# Values estimated by a neural network for possibly hypothetical materials (not simulated directly)

ML-r²SCAN+U and HSE06 run on V2HgO6 (#12) finished: εs = 16.5
ML-r²SCAN run on MgSiO3 (#70) finished: εs = 6.9
ML-r²SCAN+U, with HSE06's ε∞ run on Mo11CoYbLa12O39 (#8) finished: εs = 23.5
ML-r²SCAN run on SrGa2(SeO3)4 (P2/m) finished: εs = 9.2
ML-r²SCAN run on Mn5Na4O12 (#15) finished: εs = 11.8
ML-r²SCAN+rVV10 run on ZnBe2Te3 (P3m1) finished: εs = 8.8
ML-r²SCAN and r²SCAN+rVV10 run on Ca2BaSe3 (#164) finished: εs = 11.6
ML-r²SCAN+U and HSE06 run on NiAu2GeO4 (P2/m) finished: εs = 11.0
ML-r²SCAN run on YSc3Pa4Se4O12 (Pnn2) finished: εs = 27.7
ML-r²SCAN and HSE06 run on AgRhF6 (R-3) finished: εs = 11.2
ML-HSEsol run on Cu6Hf2Po3Te4S (#12) finished: εs = 12.8
ML-HSE06 run on Ba4CeV2P2O15 (Cc) finished: εs = 17.4
ML-r²SCAN run on monoclinic BiBa2SbO6 finished: εs = 32.4
ML-r²SCAN run on melilite-type Ca2GeAl2O7 finished: εs = 10.2
ML-r²SCAN+U, with HSE06's ε∞ run on Zr4MgO9 (#15) finished: εs = 19.8
ML-r²SCAN run on C6H5AgN2S (P212121) finished: εs = 4.70